Q: What does ML-r2SCAN meta-GGA give for AlH2NaO3 (Pna2_1)?
A: The highest polar longitudinal frequency is 3409 cm-1.

Q: What does ML-r2SCAN meta-GGA give for As2PdZr6 (P-62m)?
A: The mean sound speed is 3.35 km/s.